Machine-learning estimates, not calculations

Compound; Theory; Work of separation (WoS) [J/m²]
Pnma Ni3B(010) on Pm-3m Pd3Sn(110); ML-estimated r2SCAN+rVV10; 3.51
NbRu(101) [P4/mmm] on HfRu(100) [Pm-3m]; ML-estimated r2SCAN+rVV10; 5.02